Estimates for ideal, clean interfaces

formula & method & remark & W_sep [J m-2] \\
\hline
Pm-3n Mo3Si(110)/Fd-3m Ti2C(110) stack & surrogate r2SCAN+rVV10 & - & 4.3 \\
I4/mmm Ca4P2O(001) on R-3m SrZrN2(10-14) & surrogate r2SCAN+rVV10 & - & 0.7 \\
Pnma ZrPtGe(001)/Pbam Ca2SnO4(010) stack & surrogate r2SCAN+rVV10 & this method failed a lab check: work of separation & 1.9 \\
P6_422 TaSi2(0001)/P-6m2 LiPd(0001) stack & surrogate r2SCAN+rVV10 & - & 3.8 \\
P213 PdGa(100) on I4/mcm W5Si3(100) & surrogate r2SCAN+rVV10 & - & 2.8 \\
P-3m1 Sc2C(0001)/Pna2_1 BiInO3(100) stack & surrogate r2SCAN+rVV10 & this method failed a lab check: work of separation & 4.4 \\
Ti(0001)/ZrN(110) (rock salt structure) & surrogate r2SCAN+rVV10 & this method has passed no lab check, and failed one on pairs that react & 4.2 \\
P-3m1 MgAl2C2(0001) on Fm-3m PbS(100) & surrogate r2SCAN+rVV10 & - & 0.8 \\
I4/mmm VNi3(101) on I4/mmm Pt2Si(100) & surrogate r2SCAN+rVV10 & - & 4.5 \\
Pnma PtGe(001)/Fd-3m LiGa(111) stack & surrogate r2SCAN+rVV10 & - & 1.7 \\
Zn(0001)/PbF2(110) (fluorite structure) & surrogate r2SCAN+rVV10 & this method failed a lab check: a work of adhesion's change between two substrates & 0.3 \\
Pm-3m TbZn(100) on Pmmn Cu3Al(001) & surrogate r2SCAN+rVV10 & - & 3 \\
Pnma CaSnO3(010) on Pnma LaScO3(100) & surrogate r2SCAN+rVV10 & - & 1.5 \\
P6_3mc GaN(10-10)/R-3c Al2O3(11-23) stack & surrogate r2SCAN+rVV10 & - & 1.9 \\
Fd-3m Gd2Ti2O7(110)/F-43m CuBr(110) stack & surrogate r2SCAN+rVV10 & - & 0.5 \\
Pnma SrZrO3(001) on Pm-3m Ca3SnO(100) & surrogate r2SCAN+rVV10 & - & 1 \\
R-3c GaF3(10-14)/P4_2/mnm Bi2MgO6(110) stack & surrogate r2SCAN+rVV10 & - & 1.5 \\
Fm-3m BaO(100) on Pnnm FeP2(010) & surrogate r2SCAN+rVV10 & - & 0.5 \\
Fm-3m Cu(100)/Pna2_1 ZnSiN2(010) stack & surrogate r2SCAN+rVV10 & this method failed a lab check: work of separation & 2 \\
In(101)/Si-terminated La2SiO5(010) (X1 oxyorthosilicate structure) & surrogate r2SCAN+rVV10 & this method failed a lab check: a work of adhesion's change between two substrates & 0.5 \\
P6_3/mcm Y5Ge3(10-10)/Fd-3m ScNi2(111) stack & surrogate r2SCAN+rVV10 & - & 3.2 \\
I4_1md TaP(001)/P6_3/mmc WSe2(0001) stack & surrogate r2SCAN+rVV10 & this method failed a lab check: work of separation & 1.6 \\
Fm-3m Rh(100)/I-42d CuAlTe2(103) stack & surrogate r2SCAN+rVV10 & this method failed a lab check: work of separation & 2.9 \\
Fm-3m Ag(110)/R-3m Bi2GeTe4(0001) stack & surrogate r2SCAN+rVV10 & this method failed a lab check: work of separation & 0.8 \\
Im-3m Nb(110)/Pnma BiCuS2(001) stack & surrogate r2SCAN+rVV10 & this method failed a lab check: work of separation & 3.1 \\
Pca21 ZrO2(110) on P3121 GaAsO4(01-12) & surrogate r2SCAN+rVV10 & - & 1.4 \\
Li(110)/Ta2O5(100) (B-type pentoxide structure) & surrogate r2SCAN+rVV10 & this method failed a lab check: a work of adhesion's change between two substrates & 1.6 \\
Pm-3m Ti3InN(100)/Fm-3m NaI(100) stack & surrogate r2SCAN+rVV10 & this method failed a lab check: work of separation & 0.4 \\
I4_1/amd Mo2N(001)/P4/mbm Ta3B2(110) stack & surrogate r2SCAN+rVV10 & - & 4.4 \\
Fd-3m LuIr2(100)/R-3m GeSb2Te4(0001) stack & surrogate r2SCAN+rVV10 & this method failed a lab check: work of separation & 1.6 \\
Pm-3m MgPd(111)/P6/mmm NdGa2(0001) stack & surrogate r2SCAN+rVV10 & - & 3.3 \\
I4/mmm NbGa3(112)/I4_1md TaP(001) stack & surrogate r2SCAN+rVV10 & - & 4.4 \\